Predictions of a model fitted to DFT for real and hypothetical materials (not first-principles results).

KAsBrF3 (P-1, no. 2) by ML-r2SCAN → hole effective mass 6.8 m_0
LaYAl2O6 (Pmc21, no. 26) by ML-r2SCAN → hole effective mass 2.51 m_0
Mn3TiBi2(PO4)6 (P1, no. 1) by ML-r2SCAN+U → hole effective mass 10.7 m_0
BaCa3Ge12O16 (Pm, no. 6) by ML-r2SCAN → hole effective mass 1.35 m_0
Sc2SnTe4 (C2/m, no. 12) by ML-r2SCAN+rVV10 → hole effective mass 0.312 m_0
Cs2KBP2 (C2/m, no. 12) by ML-r2SCAN → hole effective mass 2.22 m_0
Y10GaAs3O20F2 (C2/m, no. 12) by ML-r2SCAN → hole effective mass 7.0 m_0
K6TaTlAs4 (Pnma) by ML-r2SCAN+rVV10 → hole effective mass 3.9 m_0